These calculated values have been blurred a little, so none is exact

α-Al2O3, V_Al vacancy beside Ge substituting for Al by approximate HSE06 (remark: Ge_Al–v_Al(+2) can rearrange into a lower defect; the host may rearrange around Ge_Al–v_Al(+2); Ge_Al–v_Al can rearrange into a lower defect) → +2/+1 charge-state transition energy above the VBM 0.4 eV
HfO2, interstitial C atom in charge state +4, polar orthorhombic by approximate HSE06 → migration enthalpy (along [0 0 1]) 1.32 eV
4H-SiC, 1NN complex of Cl on the C sublattice with the C vacancy by approximate HSE06 (remark: Cl_C–v_C(0) has rearranged away from the named sites) → binding energy, neutral complex from neutral partners 2.79 eV
zinc-blende AlAs, interstitially diffusing Ni, q = 0 by approximate HSE06 → migration barrier (in all three dimensions) 0.48 eV